ML estimates for possibly hypothetical materials.

compound  symmetry  case  method  result
Ba2TaBSO5  Imma  (001) surface, from the bulk band edges  ML-hybrid DFT (HSE06)  electron affinity 2.01 eV
V2Ag8Zn  No. 12  -  ML-DFT (r2SCAN)  formation energy per atom including spin-orbit coupling 0.11 eV per atom